Machine-learning estimates for real and hypothetical materials:

At the ML-r²SCAN+U and HSE06 level, AlNa3O3 (space group C2/m) shows an ionic permittivity of 4.21.
At the ML-r2SCAN meta-GGA level, Al6Ni6Zr (space group Immm) shows a daylight through a 10 nm film of 30.2 %.
At the ML-r2SCAN meta-GGA level, Cd2Cu4AsP3 (space group P-4m2) shows an elastic constant (C13) of 79 GPa.
At the ML-r2SCAN meta-GGA level, CoSe2Zn (space group P4/mmm) shows a states at the Fermi level of 0.216 per eV per atom.
At the ML-r2SCAN meta-GGA level, AgOSSb (space group P21) shows an elastic constant (C11) of 44 GPa.
According to ML-r2SCAN meta-GGA, GaPdRhSiTb2 (space group Pnma) has a transverse sound speed of 2.34 km/s.
At the ML-r²SCAN and r²SCAN+rVV10 level, C15H14F2O3S (space group P-1) shows a birefringence of 0.260.
At the ML-r2SCAN meta-GGA level, GdGeRu (space group Pnma) shows a states at the Fermi level of 0.634 per eV per atom.